Values estimated by a neural network for materials that may not exist (not simulated directly):

the magnesium yttrium gallium telluride Mg2YGaTe5 in Cmc2_1, No. 36 was studied in ML-HSE06 hybrid DFT, where its predicted band gap equals 1.38 eV.
Within ML-HSE06 hybrid DFT, As3B22C8Mg2Si4 in P-1, No. 2 is found to have a predicted band gap of 1.00 eV.
Within ML-HSE06 hybrid DFT, C9H17NO2 in P-1, No. 2 is found to have a predicted band gap of 6.31 eV.
the cesium bismuth mercury bromide CsBiHgBr6 in P312, No. 149 was studied in ML-G0W0 with spin-orbit coupling, where its predicted band gap equals 4.15 eV.
HfSTe2 in P2_1/m, No. 11 was studied in ML-G0W0 with spin-orbit coupling, where its predicted band gap equals 0.50 eV.
Be3SSe3Zn in Pmn2_1, No. 31 was studied in ML-HSE06 hybrid DFT, where its predicted band gap equals 3.97 eV.
Within ML-GW (G0W0@r2SCAN), the rubidium gold calcium iodide RbAuCa2I6 in Pa-3, No. 205 is found to have a predicted band gap of 4.99 eV.
Ce8AlCr14In2Fe7O48 in R3 was studied in ML-HSE06 hybrid DFT, where its predicted band gap equals 2.22 eV.
CsKO22Pb7Ti4 in Cc, No. 9 was studied in ML-HSE06 hybrid DFT, where its predicted band gap equals 1.96 eV.
Within ML-HSE06 hybrid DFT, BaClP in P2_1/m, No. 11 is found to have a predicted band gap of 0.65 eV.
the barium calcium iridium germanide BaCaIr3Ge2 in Pmma, No. 51 was studied in ML-HSE06 hybrid DFT, where its predicted band gap equals 0.00 eV.
Within ML-DD-r2SCANH with spin-orbit coupling, the potassium neodymium niobium oxide KNd2NbO6 in P2_1/c, No. 14 (remark: 4f levels left out) is found to have a predicted band gap of 6.13 eV.
Within ML-HSE06 hybrid DFT, Eu6SbO12 in R-3 is found to have a predicted band gap of 0.04 eV.
C14H10O2 in R-3c, No. 167 was studied in ML-GW (G0W0@r2SCAN), where its predicted band gap equals 4.51 eV.
the aluminum tungsten oxide Al6WO12 in R-3, No. 148 was studied in ML-DD-r2SCANH with spin-orbit coupling, where its predicted band gap equals 5.59 eV.
Within ML-DD-RSH-CAM with spin-orbit coupling, Zn4MnS5 in Cm is found to have a predicted band gap of 4.05 eV.